Lu$_2$MoO$_6$ [I4$_1$/acd] by ML-r2SCAN → electron mass (in the ab plane) 3.8 m_e
CrO$_6$SrTi [P$\bar{3}$1c] by ML-r²SCAN+U → electron mass (in the ab plane) 3.4 m_e